These calculated values have been blurred a little, so none is exact

[approximate HSE06] diamond cubic Si, Se on the Si site paired with an O atom at an interstitial site: binding energy associated with Se_Si(+2) + O_i(0) → Se_Si–O_i(+2) = -0.07 eV
[approximate HSE06] 4H-SiC, P substituting for C directly beside B occupying one C site: fixed-charge binding energy for B_C(0) + P_C(+1) → B_C–P_C(+1) = 0.05 eV
[approximate HSE06] beta-Ga2O3 in C2/m, nearest-neighbor pair of zinc at a gallium site and aluminum replacing a gallium atom: binding energy (positive if they attract) (Al_Ga(0) + Zn_Ga(0) → Al_Ga–Zn_Ga(0)) = 0.2 eV
[approximate HSE06] hafnon, HfSiO4, first-neighbour pair formed by the Si-on-Hf substitution and a single O vacancy: binding energy associated with Si_Hf(-2) + v_O(0) → Si_Hf–v_O(-2) = 0.84 eV
[approximate HSE06] c-In2O3, Si_In-O_i complex: binding energy of the -1 complex = 1.04 eV
[approximate HSE06] alpha-GaN, As_N-Mn_Ga complex: binding energy for all-neutral constituents = 0.99 eV
[approximate HSE06] diamond, substitutional magnesium on the carbon sublattice next to a hydrogen atom at an interstitial site: binding energy with pair and constituents neutral = 3.49 eV
[approximate HSE06] zinc-blende InP, complex of magnesium substituting for indium and a H_i interstitial: equilibrium binding energy at the conduction band's bottom = 0.44 eV